Estimates, from a fitted model

For each compound: ML-estimated shear modulus G [GPa]; ML-estimated average volume per atom [Å³/atom]; ML-estimated highest phonon frequency [cm-1]; ML-estimated thermal conductivity [W/(cm K)]; ML-estimated bulk modulus [GPa]
Sm₂Hf₂O₇ | 94, 13.51, 768, 0.020, 175
Tb₃CeGaO₈ | 65, 13.77, 703, 0.029, 152
NaZnRe3C3O | 81, 12.63, 1068, 0.14, 169
Hf₃GeC₂ | 125, 14.50, 626, 0.28, 201
Tm₂PdSeN₂O₈ | 27.1, 13.91, 1234, 0.016, 60
Y₃SnC | 69, 23.0, 411, 0.17, 88
ZrRh₄C₅ | 101, 10.86, 952, 0.17, 242
MnPd2.2Fe0.8 | 62, 14.42, 245, 0.32, 143